{"compound": "Sr3Mg2Al3Zn4Si3Pd6", "space_group": "P-42m", "method": "ML-DFT (r2SCAN)", "lightness (L*)": 80.6}
{"compound": "AgAl11Zr", "space_group": "#12", "method": "ML-DFT (r2SCAN)", "lightness (L*)": 90.2}
{"compound": "GeMo5Rh5Ru3W6", "space_group": "#44", "method": "ML-DFT (r2SCAN)", "lightness (L*)": 82.4}
{"compound": "MgInHf", "space_group": "P-62m", "method": "ML-DFT (r2SCAN)", "lightness (L*)": 79.8}
{"compound": "Cr3Cu2MoRh2", "space_group": "#18", "method": "ML-DFT (r2SCAN)", "lightness (L*)": 82.5}
{"compound": "ordered V2Ga2.5Al0.5", "space_group": "#166", "method": "ML-DFT (r2SCAN)", "lightness (L*)": 76.8}
{"compound": "Au3Ba2Sr", "space_group": "#65", "method": "ML-DFT (r2SCAN)", "lightness (L*)": 67.4}
{"compound": "Cu2IrZn8", "space_group": "#71", "method": "ML-DFT (r2SCAN)", "lightness (L*)": 81.5}
{"compound": "ScNi2As2", "space_group": "P-1", "method": "ML-DFT (r2SCAN)", "lightness (L*)": 75.1}
{"compound": "Ga4Pd2Sr3", "space_group": "#12", "method": "ML-DFT (r2SCAN)", "lightness (L*)": 82.8}
{"compound": "Nb6Pd5Zn", "space_group": "#71", "method": "ML-DFT (r2SCAN)", "lightness (L*)": 83.5}
{"compound": "PPtY2", "space_group": "#38", "method": "ML-DFT (r2SCAN)", "lightness (L*)": 71.0}
{"compound": "Al2Co2Si3", "space_group": "#2", "method": "ML-DFT (r2SCAN)", "lightness (L*)": 73.6}
{"compound": "CuHf4Pd2Ru", "space_group": "#26", "method": "ML-DFT (r2SCAN)", "lightness (L*)": 75.6}
{"compound": "As2Ga2GeTe3Y11", "space_group": "#8", "method": "ML-r2SCAN+rVV10", "lightness (L*)": 67.6}
{"compound": "PtRuSb2", "space_group": "#164", "method": "ML-DFT (r2SCAN)", "lightness (L*)": 76.4}